Learned estimates of DFT results for real and hypothetical materials

ML-r²SCAN with HSE06 band edges gives a Cl dopant on an O site (Cl<sub>O</sub>) in orthorhombic Pr<sub>2</sub>AlO<sub>3</sub>N (Immm, #71) (in the growth limit that most favours this defect) (remark: further charges may be stable) a formation energy with Fermi level in mid gap of 1.75 eV.
ML-r²SCAN with HSE06 band edges gives Ca<sub>5</sub>Ge<sub>3</sub>/AlN(000-1) (remark: this method failed a lab check) an electron barrier of 3.02 eV.